Q: What does ML-r2SCAN+rVV10 with HSE06 band edges give for the cubic Si (110)/cubic SnTe (100) heterojunction?
A: The valence offset (film less substrate) is -0.73 eV.

Q: What does ML-r2SCAN+rVV10 with HSE06 band edges give for the rhombohedral Bi2Se3 (0001)/cubic Lu2O3 (100) heterojunction?
A: The valence offset (film less substrate) is 1.57 eV.